Neural-network predictions.

When Yb7Ni2B2 [Imm2] is calculated with ML-r2SCAN, the unscreened plasma energy of free electrons is 1.60 eV.